Surrogate-model predictions

Formula, Method, Remark, Work of separation [J/m²]
I4/mcm AgAuF4(112) on F-43m BeTe(111)B, ML-r²SCAN+rVV10, -, 1.52
Pm3̄m ScPt(110) on top of R3̄m RbLaSe₂(112̄0), ML-r²SCAN+rVV10, this method failed a lab check: work of separation, 0.9